Estimates for ideal, clean interfaces

- Sc3InN(111)/ZnO(10-10) junction: ML-estimated r2SCAN+rVV10 (remark: this method failed a lab check: work of separation) interface separation energy 2.78 J m-2
- Nd(0001)/YPt2(111) junction: ML-estimated r2SCAN+rVV10 interface separation energy 3.14 J m-2
- P-3m1 CaMg2N2(0001) on P4/n SrBr2(100): ML-estimated r2SCAN+rVV10 interface separation energy 0.49 J m-2
- SmRh(100)/V3Sb(111) junction: ML-estimated r2SCAN+rVV10 interface separation energy 4.27 J m-2
- NiSi(001)/VTc(110) junction: ML-estimated r2SCAN+rVV10 interface separation energy 4.22 J m-2
- R-3 Ba2BiSbO6(0001) on R-3m Al4C3(0001): ML-estimated r2SCAN+rVV10 interface separation energy 0.73 J m-2
- I4/m Hf5Te4(110) on Cmcm HfSi2(010): ML-estimated r2SCAN+rVV10 interface separation energy 2.25 J m-2
- LaMg(100)/Bi2Te3(0001) junction: ML-estimated r2SCAN+rVV10 (remark: this method failed a lab check: work of separation) interface separation energy 2.18 J m-2
- CuPd(110)/Ti-terminated 211 MAX-type Ti2AlN(0001): ML-estimated r2SCAN+rVV10 (remark: this method has passed no lab check, and failed one on pairs that react) work of interfacial separation per unit area 4.99 J m-2
- YB2(10-11)/BaMoO3(110) junction: ML-estimated r2SCAN+rVV10 interface separation energy 1.91 J m-2
- FePt(001)/WSi2(001) junction: ML-estimated r2SCAN+rVV10 interface separation energy 4.43 J m-2
- I41/amd WB(001) on R-3m CaGa2As2(11-20): ML-estimated r2SCAN+rVV10 (remark: this method failed a lab check: work of separation) interface separation energy 1.77 J m-2
- Fe2B(101)/BeF2(10-10) junction: ML-estimated r2SCAN+rVV10 (remark: this method failed a lab check: work of separation) interface separation energy 0.67 J m-2
- NbAu2(10-10)/Sc2C(10-10) junction: ML-estimated r2SCAN+rVV10 interface separation energy 3.31 J m-2
- Pt(100)/Bi2Al4O9(100) junction: ML-estimated r2SCAN+rVV10 (remark: this method failed a lab check: work of separation) interface separation energy 0.69 J m-2
- HfSiO4(110)/SiSe2(100) junction: ML-estimated r2SCAN+rVV10 interface separation energy 0.17 J m-2
- Ccce AuSn4(110) on I-42d AgAlTe2(101): ML-estimated r2SCAN+rVV10 (remark: this method failed a lab check: work of separation) interface separation energy 0.6 J m-2
- I4/mmm Na4OI2(001) on Cmcm CsCuO(100): ML-estimated r2SCAN+rVV10 interface separation energy 0.27 J m-2
- Pnma Ni2Ge(100) on Im-3m K(100): ML-estimated r2SCAN+rVV10 interface separation energy 1.28 J m-2
- Fm-3m Cu(111) on Pnma SrCaSn(001): ML-estimated r2SCAN+rVV10 (remark: this method failed a lab check: work of separation) interface separation energy 1.74 J m-2
- FeRh(110)/Ni2Ge(100) junction: ML-estimated r2SCAN+rVV10 interface separation energy 3.44 J m-2
- Pt(001)/zircon-type ZrSiO4(101): ML-estimated r2SCAN+rVV10 (remark: this method failed a lab check: a work of adhesion's change between two substrates) work of interfacial separation per unit area 1.51 J m-2
- tetragonal ZrO2(001)/Ca2Ge(100) junction: ML-estimated r2SCAN+rVV10 interface separation energy 1.31 J m-2
- BaCu2O2(001)/BaMoO4(001) junction: ML-estimated r2SCAN+rVV10 interface separation energy 0.95 J m-2